* monoclinic Li3SmB2S4O18 (space group P21/c): ML-r2SCAN meta-GGA me* 4.8 mₑ
* monoclinic Sm2Mg3Ge15Br42 (space group P21/c): ML-r2SCAN+rVV10 me* 1.12 mₑ
* cubic Y3Au3Bi4 (space group I-43d): ML-r2SCAN+rVV10 me* 0.228 mₑ
* orthorhombic RbNa2AsO4 (space group Pbam): ML-r2SCAN meta-GGA me* 0.46 mₑ
* Na3Tl3VI8 (space group R-3m): ML-r2SCAN+U+rVV10 me* 0.70 mₑ
* tetragonal NH4AgMoS4 (space group I-4): ML-r2SCAN+rVV10 me* 1.60 mₑ
* trigonal KMoSeO6 (space group P-31c): ML-r2SCAN meta-GGA me* 5.5 mₑ
* monoclinic B7O6Cl9 (space group C2): ML-r2SCAN meta-GGA me* 1.64 mₑ